Rough figures, taken from calculations and perturbed at random

## corundum aluminium oxide, manganese interstitial migration, q=+1
approximate r2SCAN results
remark: At the highest saddle the closed shell isn't the lowest electronic state; If the spin changes on the way, to 4 unpaired electrons, the barrier in r2SCAN could be as low as 2.69 eV; If the spin changes on the way, to 4 unpaired electrons, the barrier in HSE06 could be as low as 2.47 eV; If the spin changes on the way, to 2 unpaired electrons, the barrier in r2SCAN in the smaller cell could be as low as 3.43 eV
migration barrier in the (0 0 1) plane: 4.16 eV